These notes report only estimates from a machine-learned model of what the named methods would give, not calculations or measurements. Some random noise has been added.

For the dopant segregation energy (best interface site relative to the semiconductor interior, negative if the interface is preferred) of a substitutional P atom at the buried interface of Li-covered Si(001) (remark: an idealized interface), ML-estimated r2SCAN yields -1.7 eV.
The ML-estimated r2SCAN functional places the interface segregation energy (referenced to the dopant inside the semiconductor, negative if the best interface site attracts it) for B on the Si sublattice placed at the NbCr2 (relaxed from COD 1524739)-on-Si(001) interface (remark: an idealized interface) at about -0.8 eV.
What does ML-estimated r2SCAN give for the bulk-to-interface transfer energy (dopant energy at the best interface site minus that in the semiconductor) of an extra Pd atom between lattice sites where EuSi2 meets Si(001) (remark: an idealized interface)? -2.73 eV.
Result for the 1NN complex of substitutional C on the Mo site with substitutional Ag on the Te site in monolayer MoTe2 (remark: all defects neutral), ML-estimated HSE06 level, defect-defect binding energy: about 1.8 eV.
According to ML-estimated r2SCAN+rVV10, the relaxed adhesion energy (work per area to split the interface, minimized over which surface keeps the impurity) for V(110) on spinel-type MgAl2O4(001) with an amount of S equivalent to 1/2 ML where the two meet (remark: this method failed a lab check: a work of adhesion's change between two substrates) equals about 0.7 J/m2.
At the ML-estimated HSE06 level, the association energy (energy released on pairing, with all species neutral) for an interstitial Ta atom paired with C occupying one N site at nearest-neighbour distance in wurtzite GaN is about 4.47 eV.
For a system consisting of Na at an interstitial site at the boundary between Si(001) and a film of Yb (remark: an idealized interface), the ML-estimated r2SCAN energy of segregation (dopant at the optimal interface site minus dopant in the semiconductor) is -1.2 eV.
Entry for corundum-type Al2O3(0001) covered first with a sheet density of 8.9e14 H atoms per cm² and then with Cu(111) (remark: this method failed a lab check: a work of adhesion's change between two substrates): ML-estimated r2SCAN+rVV10 relaxed work of separation (impurity left on the energetically preferred surface) = about 0.9 J/m².
The entry for the Ru(0001)/fluorite-type SrF2(110) stack with 8.5 atoms/nm² of Si between the layers (remark: not checked against measurements) records the ML-estimated r2SCAN relaxed separation energy per unit area as about 0.3 J/m².
The ML-estimated HSE06 functional places the defect-pair binding energy for a complex of substitutional Ru on the Ge site and the Cd_Si substitutional defect at nearest-neighbour separation in SiGe (F-43m) (remark: all defects neutral) at about 0.5 eV.
If ML-estimated HSE06 is used for one Ga atom in place of a host Si atom adjacent to interstitial Cu in SiGe, the resulting binding energy (energy released when two neutral defects form a neutral pair) is 1.33 eV.
Applied to substitutional Se on the Si site sitting between the Ti2Pd3 (relaxed from COD 1522188) film and the SiGe(110) surface (remark: an idealized interface), ML-estimated r2SCAN gives the interface segregation energy as about -1.8 eV.
The pairing energy (isolated neutral defects minus neutral pair, positive if bound) obtained with ML-estimated HSE06 for substitutional Bi on the Sr site in the first coordination shell of Cr at a site normally held by Sr in SrTiO3 (I4/mcm) is about 0.4 eV.
Turning to B on the Si sublattice in the first coordination shell of Ta occupying one Si site in orthorhombic Si2N2O, the ML-estimated HSE06 pair binding strength (energy by which the neutral pair lies below its separate neutral constituents) amounts to about 4.7 eV.
Q: What is the ML-estimated HSE06 defect-pair binding energy for an interstitial N atom and Ag substituting for Si side by side in Si (Fd-3m) (remark: all defects neutral)? A: 0.9 eV.
